Predictions of a model fitted to DFT for real and hypothetical materials:

ML-r2SCAN+rVV10 and r2SCAN run on RbZnAs (P6₃/mmc, hexagonal) finished: hole polaron mass = 0.48 m_e
ML-DFT (r2SCAN) run on Sn₃GeS₅ (P2₁, monoclinic) finished: hole polaron mass = 1.05 m_e
ML-DFT (r2SCAN) run on NaSi₂As₃ (Cmc2₁, orthorhombic) finished: hole polaron mass = 0.58 m_e
ML-r2SCAN+rVV10 and r2SCAN run on CaMgCdP₂ (P3m1, trigonal) finished: hole polaron mass = 0.46 m_e